Q: What does ML-r²SCAN+rVV10 give for Cmcm BaPd(010) on Pm-3m ScAl3(110) (remark: this method failed a lab check)?
A: The work of separation (WoS) is 1.45 J/m^2.

Q: What does ML-r²SCAN, quasi-harmonic to first order give for Ga₂MoTi₃ (P-3m1)?
A: The direction-averaged linear expansion coefficient αL(300 K) computed with the r2SCAN functional is 8.2 ×10⁻⁶ K⁻¹.